* Ca4Zn3Ga (space group R-3m, rhombohedral), neutral Ca vacancy (V_{Ca}), Ca-rich: ML-r2SCAN formation energy 1.66 eV